Within ML-r2SCAN, LaSiB12 [Fm-3m] is found to have a bulk elastic modulus of 186 GPa.
Within ML-r2SCAN, Ti2Cr3Si [P63/mmc] is found to have a plasma energy of 3.5 eV.
Within ML-r2SCAN+D3, glassy Si45Te43Se12 (remark: a learned potential made the glass) is found to have a formation energy per atom (ΔEf) of -0.1 eV/atom.
Within ML-r2SCAN, Y6Ta4Ti2Mn51C12 [P1] is found to have a bulk elastic modulus of 97 GPa.